Estimated by a model fitted to DFT

| compound | method | interface separation energy [J m⁻²] |
|---|---|---|
| zinc-blende AlSb(100)/orthorhombic Ba3P4(110) interface | ML-r2SCAN+rVV10 | 1.2 |